These calculated values have been blurred a little, so none is exact

m-HfO2, O self-interstitial complexed with a Zr-on-Hf substitution (O_{i}–Zr_{Hf}) | approximate HSE06 | binding energy (positive if they attract) (Fermi level at mid-gap) 0.05 eV
bixbyite In2O3 (Ia-3, no. 206), F interstitial defect complexed with a F interstitial defect (F_{i}–F_{i}) | approximate HSE06 (remark: F_i–F_i(+1) can rearrange into a lower defect; F_i–F_i can rearrange into a lower defect; F_i(+1) can rearrange into a lower defect; F_i can rearrange into a lower defect) | binding energy (positive if they attract) (Fermi level at the host's own trapped hole's level) -0.25 eV